* LaCoSnN (P4/nmm): ML-r2SCAN largest on-site spin moment (sphere-integrated) 0.92 μ_B
* film of ZrMo2(110) on AlInAs2(100) [zincblende (110)]: ML-r²SCAN+rVV10 with HSE06 band edges (remark: this method failed a lab check) hole injection barrier 0.87 eV
* orthorhombic Li3AlF6: ML-r²SCAN shifted to the HSE06 gap predicted absorption onset relative to the band gap 0.193 eV
* Ti2PdAl (P4/mmm): ML-r2SCAN speed of longitudinal sound waves 5.81 km/s
* Na3Ac3NpS8 (R-3m): ML-r²SCAN+rVV10 effective mass of electrons in the (001) plane 7.7 m_0
* Sr2Mg3Cu (I-4m2): ML-r2SCAN interband part of Im ε(ω) at a photon energy of 0.5 eV 96
* trigonal SiO2(10-10) covered by Y5Si3(10-10): ML-r²SCAN+rVV10 minimum interfacial distance 2.18 Å
* NaBa4Mn2O9 (P321): ML-r2SCAN cell volume per atom 15.5 Å^3/atom